# Output of a DFT surrogate for known or invented materials (not first-principles results)

Sc3NiGa3 [C2/m] by ML-DFT-r2SCAN → E_coh per atom 4.27 eV/atom
In2MoRh [P4/mmm] by ML-DFT-r2SCAN → E_coh per atom 3.99 eV/atom
Cs16SnSi7Se8S16 [Cm] by ML-r2SCAN+rVV10 → E_coh per atom 3.78 eV/atom
NbMn2Ga5 [P4/mmm] by ML-DFT-r2SCAN → E_coh per atom 3.60 eV/atom
Li3GaF6 [Pna21] by ML-DFT-r2SCAN → E_coh per atom 4.38 eV/atom
Ba2In4Pd3I18 [Pc] by ML-DFT-r2SCAN → E_coh per atom 2.66 eV/atom
Y2SiCuS5 [Cmc21] by ML-r2SCAN+rVV10 → E_coh per atom 5.21 eV/atom
Na2EuGeSe2O2 [C2] by ML-DFT-r2SCAN → E_coh per atom 4.11 eV/atom
Hf2Pd3Fe [P4mm] by ML-DFT-r2SCAN → E_coh per atom 5.60 eV/atom
CaMg4 [I4/mmm] by ML-DFT-r2SCAN → E_coh per atom 1.80 eV/atom
Y2Cu3Al [P63/mmc] by ML-DFT-r2SCAN → E_coh per atom 4.27 eV/atom
IrCuAgIn [F-43m] by ML-DFT-r2SCAN → E_coh per atom 4.05 eV/atom